Surrogate-model predictions

Task: estimate the surrogate r2SCAN+rVV10 result for ZrRh$_{3}$(100) deposited on Cu$_{2}$ZnGeSe$_{4}$(001) (remark: this method failed a lab check: work of separation).
Answer: work of separation 2.42 J/m²

Task: estimate the surrogate r2SCAN+rVV10 result for rhombohedral BaTiF6(10-10)/rhombohedral BaSnF6(10-10).
Answer: work of separation 0.91 J/m²

Q: What does surrogate r2SCAN+rVV10 give for Co$_{2}$Si(101) deposited on Ac$_{2}$O$_{3}$(0001) (remark: this method failed a lab check: work of separation)?
A: The work of separation is 1.74 J/m².

Task: estimate the surrogate r2SCAN+rVV10 result for WSi$_{2}$(001) deposited on TaNi$_{2}$(001).
Answer: work of separation 4.95 J/m²